Machine-learning estimates, not calculations

Calculations on NiAl(110)/NbSe2(0001) with ML-predicted r2SCAN+rVV10 yield a W_sep of 1.14 J m-2.

Calculations on P63/mmc Ru(10-11) on P6/mmm YGa2(0001) with ML-predicted r2SCAN+rVV10 yield a W_sep of 3.66 J m-2.

With ML-predicted r2SCAN+rVV10, we obtain for Pm-3m MgPd(110) on Fd-3m Ca2Nb2O7(110) (remark: this method failed a lab check: work of separation) a W_sep of 0.83 J m-2.

Calculations on Ta2AlC(0001)/ZrPtGe(001) with ML-predicted r2SCAN+rVV10 yield a W_sep of 4.45 J m-2.

Calculations on NiAl(111)/SiO2(001) (I-42d) with ML-predicted r2SCAN+rVV10 (remark: this method failed a lab check: work of separation) yield a W_sep of 2.19 J m-2.

Calculations on Ag(111)/Ta2C(01−12) (anti-CdI2 structure) with ML-predicted r2SCAN+rVV10 (remark: this method has passed no lab check, and failed one on pairs that react) yield a W_sep of 2.46 J m-2.

With ML-predicted r2SCAN+rVV10, we obtain for P212121 BeO2H2(001) on P212121 ZnO2H2(101) a W_sep of 0.88 J m-2.

Calculations on Pm-3m PrCd(110) on I4/mmm TiGa3(112) with ML-predicted r2SCAN+rVV10 yield a W_sep of 2.18 J m-2.

With ML-predicted r2SCAN+rVV10, we obtain for Ta2Ni(110)/ScAl3(111) a W_sep of 4.47 J m-2.

Calculations on Nb(110)/LaSeF(10-12) with ML-predicted r2SCAN+rVV10 (remark: this method failed a lab check: work of separation) yield a W_sep of 1.79 J m-2.

Calculations on R-3m Bi(01-12) on P63/mcm Nb5N6(10-10) with ML-predicted r2SCAN+rVV10 yield a W_sep of 1.99 J m-2.

Calculations on Pd3Sn(100)/ThP(100) with ML-predicted r2SCAN+rVV10 yield a W_sep of 3.14 J m-2.